All values below are estimates from a machine-learned model of what the named method would give, not calculations or measurements. Some random noise has been added.

In ML-estimated r2SCAN+rVV10, the work of separation (relaxed separated slabs minus the joined interface, per unit area, with the impurity on its preferred side) associated with CuAu(101) in contact with SnO2(101) (rutile structure) across an interface containing H at an areal density of 2.9 nm^-2 (remark: this method failed a lab check: a work of adhesion's change between two substrates) is 1.3 J/m2.
If ML-estimated r2SCAN is used for In(101) in contact with β-YF3-type YF3(010) across an interface containing Mg at 1 monolayer coverage (remark: not checked against measurements), the resulting film-substrate work of separation (including relaxation, with the impurity remaining on the surface where it is more stable) is 0.57 J/m².
The ML-estimated r2SCAN+rVV10 prediction for the relaxed work of separation (cost per unit area of detaching the film, with the impurity on the more favourable face) of the interface between Al3Sc(111) and Zr-ended aluminium diboride-type ZrB2(0001) containing 8.9 atoms of Ti per square nanometre (remark: this method has passed no lab check, and failed one on pairs that react) is 3.5 J/m².
For Ta2C(01-11) (anti-CdI2 structure) covered first with an amount of S equivalent to 0.57 ML and then with Cr(110) (remark: this method has passed no lab check, and failed one on pairs that react), the relaxed work of separation (cost per unit area of detaching the film, with the impurity on the more favourable face) expected from ML-estimated r2SCAN+rVV10 is 1.8 J/m2.
We consider Os(0001) in contact with C54-type TiSi2(010) across an interface containing an amount of C equivalent to 2/3 ML (remark: this method has passed no lab check, and failed one on pairs that react), for which the ML-estimated r2SCAN+rVV10 interfacial work of separation (both surfaces relaxed, impurity retained by the one that binds it more strongly) is 3.74 J/m2.
For B-ended AlB2(0001) (aluminium diboride structure) covered first with Si at 12.9 atoms per nm² and then with Cd(0001) (remark: not checked against measurements), ML-estimated r2SCAN gives the work of separation (relaxed separated slabs minus the joined interface, per unit area, with the impurity on its preferred side) as 0.64 J/m2.
The short answer is that the ML-estimated r2SCAN interfacial work of separation (both surfaces relaxed, impurity retained by the one that binds it more strongly) for TiN(001) bonded to MgO(110) (rock salt structure) with O impurities at 9.4e14 cm⁻² in between (remark: not checked against measurements) is about 0.6 J/m².
Modelling Bi(0001) in contact with anti-rutile-type Ti2N(111) across an interface containing 1.3e15 atoms/cm² of H (remark: not checked against measurements) with ML-estimated r2SCAN, one finds that the separation energy per unit area (after relaxation, impurity kept on the side that minimizes the energy) is about 0.0 J/m2.
Going by ML-estimated r2SCAN, the relaxed separation work for Fe2P-type Pd2Si(11-21) covered first with H at 6.6 atoms per nm² and then with TiN(001) (remark: not checked against measurements) should be 0.9 J/m².
For a layer of AgMg(110) on a substrate of W2B(101) (CuAl2 structure) with 0.62 ML of Cl sandwiched between them (remark: this method has passed no lab check, and failed one on pairs that react), the ML-estimated r2SCAN+rVV10 impurity-modified work of separation is about 1.0 J/m2.
Estimated relaxed separation energy per unit area for TiN(001) in contact with MnP-type PtSi(011) across an interface containing 0.42 ML of S (remark: this method has passed no lab check, and failed one on pairs that react) (ML-estimated r2SCAN+rVV10): 1.67 J/m2.
For the relaxed adhesion energy (work per area to split the interface, minimized over which surface keeps the impurity) for Nb(110)/MgTiO3(10-14) (ilmenite structure) with 0.56 ML of N between film and substrate (remark: this method failed a lab check: a work of adhesion's change between two substrates), the ML-estimated r2SCAN+rVV10 value is 1.5 J/m².
For the film-substrate work of separation (including relaxation, with the impurity remaining on the surface where it is more stable) of the Pb(111)-on-Hf-ended aluminium diboride-type HfB2(0001) interface carrying Si at a coverage of 3/4 ML (remark: this method has passed no lab check, and failed one on pairs that react), ML-estimated r2SCAN+rVV10 yields 1.5 J/m².
Property: interfacial work of separation; system: the Ru(0001)/rock salt-type NbC(001) junction incorporating F at a coverage of 0.14 ML (remark: not checked against measurements); ML-estimated r2SCAN value: 1.4 J/m².
According to ML-estimated r2SCAN+rVV10, the film-substrate work of separation (including relaxation, with the impurity remaining on the surface where it is more stable) for NiAl(110) deposited over 6.3e14 N atoms per square centimetre on Ti2N(110) (anti-rutile structure) (remark: this method has passed no lab check, and failed one on pairs that react) equals 2.2 J/m².
